Estimated by a model fitted to DFT

When P6₃mc zinc oxide (11-20) covered by I4/mmm titanium trialuminide (112) is calculated with ML-estimated r2SCAN+rVV10 (remark: this method failed a lab check: work of separation), the work of separation is 2.4 J/m^2.

We ran ML-estimated r2SCAN+rVV10 on cobalt(0001) bonded to cobalt monosilicide (001) (remark: this method has passed no lab check, and failed one on pairs that react) and found that its work of separation is 4 J/m^2.

We ran ML-estimated r2SCAN+rVV10 on Pnma platinum silicide (011) covered by P4/mmm manganese aluminum (001) and found that its work of separation is 3 J/m^2.

When P4/mmm platinum manganese (001) covered by I4/mcm Hf₂Ge(211) is calculated with ML-estimated r2SCAN+rVV10, the work of separation is 3.6 J/m^2.